Estimates only: a machine-learned model predicted what each named method would give, and no value below is a calculation or measurement. Some random noise has been added.

For the complex formed by substitutional Ba and the Ru interstitial (Ba_Si–Ru_i) in Si-I, ML-HSE gives the E_b (> 0 is attractive) for neutral defects as 2.78 eV.
What does ML-HSE give for the binding energy (positive if they attract) (between neutral defects) of Y on Si's site next to interstitial Ti in diamond cubic Si (Fd-3m)? 2.1 eV.
We consider the Pd–Sc complex (Pd_Ge–Sc_Si) in zinc blende SiGe (chemically ordered alloy), for which the ML-HSE binding energy of the complex (energy released on pairing) for neutral pair from neutral constituents is 1.7 eV.
In the ML-HSE description of the defect in diamond cubic silicon made by adding the Fe_i defect to the vacancy-centred Se3V cluster, the interstitial binding energy (relative to the existing neutral cluster and a distant neutral interstitial, positive if bound) is 1.07 eV.
At the ML-HSE level, the full dissociation energy (cost of separating the cluster into a vacancy and individual dopants, all neutral) for the As2ZnV cluster in Si-I is 5.3 eV.
Method: ML-HSE; property: pair binding energy for neutral defects (energy released on pairing); structure: interstitial Co adjacent to interstitial vanadium in Si; value: 1.42 eV.
For the association energy for neutral pair from neutral constituents (energy released on pairing) of a substitutional Nb dopant complexed with the O interstitial (Nb_Si–O_i) in silicon, ML-HSE yields about 1.50 eV.
Within ML-HSE, the binding energy (positive if they attract) (between neutral defects) for an interstitial Al atom neighboring an interstitial Fe atom (Al_i–Fe_i) in α-Ge comes to 2.0 eV.
The value we adopt for the ML-HSE pair binding energy (neutral defects, positive if bound) of Ba_Ge–Cu_Si in zinc-blende SiGe (F-43m, no. 216, ordered mixed crystal) is 2.4 eV.
ML-HSE binding energy Eb for neutral pair from neutral constituents (> 0 is attractive) for the B–La complex (B_i–La_Si) in diamond cubic Si: 3.4 eV.
